Estimates, from a fitted model

# ML-estimated band gap [electron-volts]; ML-estimated heat of formation [eV/atom]; ML-estimated heat conductivity [W/mK]; ML-estimated highest optical phonon frequency [cm⁻¹]
BaLu2ZnO5 4.56 -3.2 2.07 671
Ga1.56Sn0.44O3 4.38 -2.1 8.4 802
Bi1.26Sb0.74Te3 (R-3m) 0.15 -0.14 1.24 148
Ba<sub>4</sub>Ge<sub>10</sub>N<sub>17</sub>Tm 3.23 -0.63 4.78 907
ZnSe<sub>0.25</sub>S<sub>0.75</sub> 3.24 -1.0 8.0 320
InP<sub>2</sub> (Pa-3) 0.90 -0.23 4.87 405
K<sub>2</sub>BaSb<sub>0.3</sub>P<sub>1.7</sub>S<sub>6</sub> 3.14 -1.2 0.76 586
LiNd<sub>0.8</sub>Sm<sub>0.2</sub>O<sub>2</sub> (R-3m) 5.08 -3.1 1.82 604
Zn<sub>0.7</sub>Ca<sub>0.3</sub>O 3.79 -2.2 5.8 601
Ag<sub>2</sub>BaSe<sub>4</sub>Si 1.79 -0.9 0.469 407
Rb2PbF6 5.24 -2.6 1.49 515
HfS<sub>2.94</sub>Se<sub>0.06</sub> 2.08 -1.5 3.87 511
SbWO4 2.70 -1.9 2.45 904
Cu<sub>3</sub>NbS<sub>3.95</sub>Se<sub>0.05</sub> 2.58 -0.71 3.86 432
Ce<sub>6</sub>Mg<sub>6</sub>Nd<sub>6</sub>O<sub>29</sub>Pd 2.61 -3.4 2.77 683
BaZrTe3 0.35 -1.4 0.53 210
Ag<sub>2</sub>CaGeS<sub>4</sub> 1.92 -0.8 0.63 403
Na<sub>2</sub>RbRh<sub>9</sub>S<sub>18</sub>Te 0.97 -0.65 3.04 406
Hg<sub>0.933</sub>Zn<sub>1.88</sub>Mg<sub>0.12</sub>NaO<sub>4.16</sub> 2.28 -1.4 3.19 666
AgF<sub>0.85</sub>Cl<sub>0.15</sub> 2.77 -1.0 0.75 268
Sr0.51Ca0.49TiGeO5 3.48 -2.9 2.06 885
Ce<sub>2</sub>Sn<sub>0.8</sub>Ge<sub>0.2</sub>S<sub>5</sub> 1.78 -1.8 1.05 361
Zn<sub>1.6</sub>Cd<sub>1.4</sub>P<sub>2</sub> 1.00 -0.29 2.16 322
CoH18Si4N8Br4O4 3.79 -1.0 1.88 3115